Predictions of a model fitted to DFT for possibly hypothetical materials (not simulated directly)

We ran ML-r2SCAN+rVV10 on Tb4Sm4Cl7O8F in Pma2, orthorhombic (remark: 4f levels left out) and found that its predicted bandgap energy is 4.9 eV.

We ran ML-r2SCAN on Ni5CuGe3 in P63/mcm, hexagonal and found that its predicted bandgap energy is 0.0 eV.

We ran ML-r2SCAN on PdTa2O7 in C2/c, monoclinic and found that its predicted bandgap energy is 0.9 eV.

When Sr5Ti12Pd6Cu2 in I4/mmm, tetragonal is calculated with ML-PBEsol, the predicted bandgap energy is 0.0 eV.

We ran ML-r2SCAN+rVV10 on C6H16Rh2S4W in P-1, triclinic and found that its predicted bandgap energy is 1.4 eV.

When Er2O2Te in I4/mmm, tetragonal is calculated with ML-r2SCAN (remark: 4f levels left out), the predicted bandgap energy is 1.2 eV.

When Cs2TlAg2Br7 in I4/mmm, tetragonal is calculated with ML-r2SCAN+rVV10, the predicted bandgap energy is 0.0 eV.

We ran ML-r2SCAN on Pd2TiAl in Pmmm, orthorhombic and found that its predicted bandgap energy is 0.0 eV.

When BaSr11Sc8O24 in P4mm, tetragonal is calculated with ML-r2SCAN+U, the predicted bandgap energy is 3.4 eV.

We ran ML-r2SCAN on AlGa3Cu2Ru5Rh7 in Pn-3, cubic and found that its predicted bandgap energy is 0.0 eV.

We ran ML-r2SCAN on Y2Sc3Fe5Te9 in Pmmm, orthorhombic and found that its predicted bandgap energy is 0.0 eV.

When Mg4TePSe4 in Pna21, orthorhombic is calculated with ML-r2SCAN+D4, the predicted bandgap energy is 0.6 eV.

When Na2Cu2(Ta2O7)F2 in C2/c, monoclinic is calculated with ML-r2SCAN+U, the predicted bandgap energy is 2.3 eV.

We ran ML-r2SCAN on Zr6Nb3Si6B2 in Pnnm, orthorhombic and found that its predicted bandgap energy is 0.0 eV.

We ran ML-r2SCAN on Pd5InMg in P4/mmm, tetragonal and found that its predicted bandgap energy is 0.0 eV.

When Nb3O2Cl5 in Pnnm, orthorhombic is calculated with ML-r2SCAN+rVV10, the predicted bandgap energy is 1.0 eV.

When Fr2LiCr3F12 in R-3m, rhombohedral is calculated with ML-r2SCAN+U, the predicted bandgap energy is 3.0 eV.

When Pt2TiS6 in P-1, triclinic is calculated with ML-r2SCAN+rVV10, the predicted bandgap energy is 0.6 eV.

When MgRhTe in F-43m, cubic is calculated with ML-r2SCAN+rVV10, the predicted bandgap energy is 0.0 eV.

We ran ML-r2SCAN on Zr4GeSb in P4/mcc, tetragonal and found that its predicted bandgap energy is 0.0 eV.

We ran ML-r2SCAN on TiPd2Au2 in C2/m and found that its predicted bandgap energy is 0.0 eV.

We ran ML-r2SCAN+rVV10 on C4H8ClF2NO2 in P21/c and found that its predicted bandgap energy is 5.4 eV.

We ran ML-r2SCAN+rVV10 on Sr2Bi2Mo3SiO16 in P-4, tetragonal and found that its predicted bandgap energy is 3.2 eV.

We ran ML-r2SCAN on SmFeV4 in Pmma, orthorhombic (remark: 4f levels left out) and found that its predicted bandgap energy is 0.0 eV.